Within ML-DFT (r2SCAN), a dilute Sr solute in Al (Fm-3m) is found to have a solution energy relative to the elemental solute of 1.71 eV.

Within ML-DFT (r2SCAN), BaMn2O3 (C2/c) is found to have a high-frequency relative permittivity of 4.74.

a Ta2Zn3Cu2Rh2(0001) slab (R-3m) was studied in ML-DFT (r2SCAN), where its work function equals 4.55 eV.

amorphous (Ga0.84Al0.16)2O3 was studied in ML-DFT (r2SCAN) (remark: a learned potential made the glass), where its ε_s equals 10.8.

Within ML-r2SCAN+U, paired Ac-on-H and H-on-Ac antisites in Ac2BiHO (I-4m2) (charge: 0) is found to have a site-exchange energy for two neighboring atoms of 6.30 eV.

Within ML-hybrid DFT (HSE06), Rb2PdMnS4 (C2) is found to have a predicted band-gap energy of 0.85 eV.

SrHfO3/CaHfO3 on NdScO3(001) was studied in an ML model of a dielectric-dependent hybrid with spin–orbit coupling (remark: this method failed a lab check), where its valence band offset of SrHfO3 with respect to CaHfO3 equals -0.09 eV.

amorphous Si66Ca34 oxynitride with 67% N was studied in ML-r2SCAN+rVV10 (remark: a learned potential made the glass), where its elastic modulus equals 135 GPa.

Bromine diffusion via vacancies in TlHg5Br11 (C2/m) (ion charge: -1, path: the easiest) was studied in ML-HSE06 on a learned potential's paths, where its migration energy equals 0.70 eV.

the a-SiO2/a-HfO2 heterostructure with a ternary oxide interlayer of 50 cation% Ra and 50 cation% Zr was studied in ML-DFT (r2SCAN) (remark: a learned potential made the glass; this method failed a lab check; the HfO2 is largely crystalline), where its ΔV_T equals -0.739 V.

Within ML-r2SCAN+rVV10 with HSE06 band edges, a film of HfB2(11-20) (P6/mmm) on MgI2(0001) (P-3m1) (remark: this method failed a lab check) is found to have a Schottky barrier Φ_n of 1.09 eV.

N on O's site in PrOBr (P4/nmm) was studied in ML-hybrid DFT (HSE06) (remark: further charges may be stable; 4f levels left out), where its E(0/-1) - E_VBM equals 1.84 eV.